Values estimated by a neural network (not simulated directly).

When SrZnOS in Cmcm, orthorhombic is calculated with ML-r²SCAN+rVV10, the shear modulus is 42.8 GPa. When Mo(110)/monolayer HfSe2 is calculated with ML-r²SCAN+rVV10 with HSE06 band edges (remark: this method failed a lab check), the electron barrier is 0.22 eV. When BaGdNi2PO in P-4, tetragonal is calculated with ML-r²SCAN+rVV10, the formation energy is -1.53 eV/atom. When PdSn on F-terminated diamond(001) is calculated with ML-r²SCAN with HSE06 band edges (remark: this method failed a lab check), the electron barrier is 1.38 eV. When Y2Ir2Fe(001) surface in C2/c, monoclinic is calculated with ML-DFT (r2SCAN), the work function is 3.12 eV. When SrRu2Si2C(001) surface in I4/mmm, tetragonal is calculated with ML-RPBE, the adsorption energy of N by RPBE is 0.02 eV. When CuHfF6 in P-1, triclinic (T = 300 K) is calculated with ML-DFT (r2SCAN), the isotopically pure lattice thermal conductivity is 2.37 W/(m K). When aluminum replacing tin in Ag2MgSnS4 in I-4, tetragonal is calculated with ML-DD-RSH-CAM (remark: further charges may be stable), the transition level above valence band (0/-1) is 0.49 eV. We ran an ML model of an optimally tuned hybrid with spin-orbit coupling on BeN6O14 in Fdd2, orthorhombic and found that its predicted band gap is 6.87 eV. We ran ML-DFT (r2SCAN) on Ca2La2O5 in C2/m, monoclinic and found that its static dielectric constant is 20.6. We ran ML-r²SCAN with HSE06 band edges on Zr3Ga2 on Si(001), with segregated Cl (remark: this method failed a lab check) and found that its electron barrier is 0.25 eV. We ran ML-DFT (r2SCAN) on YScGa6 in P-6m2, hexagonal and found that its bulk modulus is 80 GPa. When Mn2PtO6 in Pbcn, orthorhombic is calculated with ML-r²SCAN+U, the electron effective mass is 1.38 m_e. We ran ML-r²SCAN+rVV10 on rhombohedral Ba3Nb2O8(0001) on top of TiO2(101) (I4_1/amd) (remark: this method failed a lab check) and found that its work of separation is 0.58 J/m². When Fe and W on each other's sites in Fe2WGa in Fm-3m (charge: 0) is calculated with ML-DFT (r2SCAN), the energy to exchange two nearby atoms is 0.52 eV. We ran ML-DFT (r2SCAN) on a dilute Re solute in Al in Fm-3m and found that its heat of solution from its element is -0.87 eV. We ran ML-r²SCAN on a learned potential's paths on phosphorus diffusing interstitially in HfRuP in Pnma, orthorhombic (path: the easiest) and found that its migration barrier is 1.41 eV. When NaPuW2O8 in I-4 is calculated with ML-r²SCAN+U, the formation energy is -2.66 eV/atom. When a largely disordered AlPt/a-Al2O3 stack, with 2 interfacial O atoms per nm² is calculated with ML-DFT (r2SCAN) (remark: a learned potential made the glass; this method failed a lab check), the effective work function is 4.37 eV. We ran ML-hybrid DFT (HSE06) on Ta3Nb3Au2O16 in C2/m and found that its electronic permittivity is 5.12. We ran ML-DFT (r2SCAN) on the Ru host with Tl solute at T = 850 K and found that its free energy of segregation to grain boundaries is -0.94 eV. We ran ML-r²SCAN+rVV10 with HSE06 band edges on a cubic ZnTe(110)/tetragonal La2O2Te(101) junction and found that its valence offset (film less substrate) is -1.43 eV. We ran ML-r²SCAN+D3 on amorphous Sb27Ge8Ga6Se59 (remark: a learned potential made the glass) and found that its formation energy is -0.24 eV/atom. When a Sn3Ba/a-ZrO2 stack is calculated with ML-DFT (r2SCAN) (remark: a learned potential made the glass), the unrelaxed work of separation is 1.30 J/m².